Estimates, from a fitted model

ML-estimated static permittivity
Ag₂ZrS₃, 26
KNaH₂MoO₅, 6.2
RuBr₂O (Immm), 15
PdO₀.₈S₁.₂, 11
FeV₂BaO₇, 14
NdSr₄B₃O₁₀, 11
Sr₂SmTe₆W, 21
Mg₄P₂O₉, 6.1
Zn₁₇Ca₁₂O₂₉, 13
Mg₀.₅₄Ti₁.₂₆Fe₀.₂₂SiO₄, 10
CsZnF₃ (cesium zinc trifluoride), 8
BaHfGe₃O₉, 9
VOBr₃, 5.7
Co₇SmO₁₂, 18
TaCeMn₂O₆ (Fm3̄m), 27